Estimates from a network trained on simulations (not calculations)

[ML-r2SCAN] SrY2O4 (P-6), calculated at 300 K: lattice thermal conductivity κ_pure of isotopically pure material = 4.0 W m⁻¹ K⁻¹
[ML-r²SCAN+rVV10] Ba4Sr4Sb4SeS (C2/c): isotopically pure average lattice thermal conductivity at 300 K (r2SCAN, BTE) = 1.13 W m⁻¹ K⁻¹
[ML-r2SCAN] Mg8Al15OsO32 (R-3m), temperature: 300: isotopically pure average lattice thermal conductivity at 300 K (r2SCAN, BTE) = 18.2 W m⁻¹ K⁻¹
[ML-r2SCAN] GeIrTe (P21/c), calculated at 300 K: lattice thermal conductivity κ_pure of isotopically pure material = 20.2 W m⁻¹ K⁻¹
[ML-r²SCAN+U] LaPu2O6 (P321), calculated at 300 K: lattice thermal conductivity κ_pure of isotopically pure material = 3.9 W m⁻¹ K⁻¹
[ML-r2SCAN] Be2HfN2 (P63/mmc), calculated at 300 K: lattice thermal conductivity κ_pure of isotopically pure material = 41 W m⁻¹ K⁻¹
[ML-r2SCAN] Mg2InTaN4 (Pmn21), calculated at 300 K: lattice thermal conductivity κ_pure of isotopically pure material = 40 W m⁻¹ K⁻¹
[ML-r2SCAN] Ba2NpMoO6 (I4/m), calculated at 300 K: lattice thermal conductivity κ_pure of isotopically pure material = 3.22 W m⁻¹ K⁻¹
[ML-r2SCAN] KDyS2 (R-3m), calculated at 300 K: lattice thermal conductivity κ_pure of isotopically pure material = 4.9 W m⁻¹ K⁻¹
[ML-r²SCAN+U] Cu2FeF9 (P-3m1), calculated at 300 K: lattice thermal conductivity κ_pure of isotopically pure material = 6.9 W m⁻¹ K⁻¹
[ML-r2SCAN] Gd4In4O11 (P1): isotopically pure average lattice thermal conductivity at 300 K (r2SCAN, BTE) = 2.43 W m⁻¹ K⁻¹
[ML-r2SCAN] YIn2Ga3O9 (P21/m), temperature: 300: isotopically pure average lattice thermal conductivity at 300 K (r2SCAN, BTE) = 8.9 W m⁻¹ K⁻¹
[ML-r2SCAN] MgY2S4 (Cmcm): isotopically pure average lattice thermal conductivity at 300 K (r2SCAN, BTE) = 3.3 W m⁻¹ K⁻¹
[ML-r²SCAN+U+rVV10] Fr3V2Cl9 (P63/mmc), calculated at 300 K: lattice thermal conductivity κ_pure of isotopically pure material = 0.62 W m⁻¹ K⁻¹
[ML-r2SCAN] RbLa2HfTaTiO10 (C2/c), calculated at 300 K: lattice thermal conductivity κ_pure of isotopically pure material = 2.89 W m⁻¹ K⁻¹
[ML-r2SCAN] Dy2Zn3Cr6S15 (P21/m), calculated at 300 K: lattice thermal conductivity κ_pure of isotopically pure material = 4.4 W m⁻¹ K⁻¹
[ML-r2SCAN] Li6NpO6 (R-3m), temperature: 300: isotopically pure average lattice thermal conductivity at 300 K (r2SCAN, BTE) = 11.2 W m⁻¹ K⁻¹
[ML-r²SCAN+rVV10] SrCaPCl (P21/m): isotopically pure average lattice thermal conductivity at 300 K (r2SCAN, BTE) = 2.74 W m⁻¹ K⁻¹
[ML-r2SCAN] AgO2 (C2/m), calculated at 300 K: lattice thermal conductivity κ_pure of isotopically pure material = 11.6 W m⁻¹ K⁻¹
[ML-r2SCAN] TlAc3Se6 (Cmc21): isotopically pure average lattice thermal conductivity at 300 K (r2SCAN, BTE) = 1.28 W m⁻¹ K⁻¹
[ML-r2SCAN] C15H15ClO6 (P21): isotopically pure average lattice thermal conductivity at 300 K (r2SCAN, BTE) = 1.06 W m⁻¹ K⁻¹
[ML-r²SCAN+U] Sc6V11Ni4Te3O36 (I4/m), calculated at 300 K: lattice thermal conductivity κ_pure of isotopically pure material = 4.8 W m⁻¹ K⁻¹
[ML-r²SCAN+rVV10] Sr2MgSbAs (Cmc21), calculated at 300 K: lattice thermal conductivity κ_pure of isotopically pure material = 2.55 W m⁻¹ K⁻¹
[ML-r2SCAN] Ca2ScGaS5 (Cmc21), at 300 K: lattice thermal conductivity κ_pure of isotopically pure material = 2.11 W m⁻¹ K⁻¹
[ML-r2SCAN] KLuO2 (P63/mmc), calculated at 300 K: lattice thermal conductivity κ_pure of isotopically pure material = 10.5 W m⁻¹ K⁻¹
[ML-r2SCAN] NaLiB2S4O16 (Pc), calculated at 300 K: lattice thermal conductivity κ_pure of isotopically pure material = 1.28 W m⁻¹ K⁻¹
[ML-r2SCAN] BaMn3S4 (P21/m): isotopically pure average lattice thermal conductivity at 300 K (r2SCAN, BTE) = 1.32 W m⁻¹ K⁻¹
[ML-r2SCAN] CaSiN2 (Pna21), calculated at 300 K: lattice thermal conductivity κ_pure of isotopically pure material = 8.8 W m⁻¹ K⁻¹
[ML-r2SCAN] Y2GeO4(CN2) (P-1), at 300 K: lattice thermal conductivity κ_pure of isotopically pure material = 3.5 W m⁻¹ K⁻¹
[ML-r2SCAN] Ta2V4O15 (P4/n): isotopically pure average lattice thermal conductivity at 300 K (r2SCAN, BTE) = 3.2 W m⁻¹ K⁻¹
[ML-r2SCAN] TiGeO4 (Cmmm), temperature: 300: isotopically pure average lattice thermal conductivity at 300 K (r2SCAN, BTE) = 19.4 W m⁻¹ K⁻¹
[ML-r²SCAN+rVV10] YSn12As7S18 (Cm), temperature: 300: isotopically pure average lattice thermal conductivity at 300 K (r2SCAN, BTE) = 0.85 W m⁻¹ K⁻¹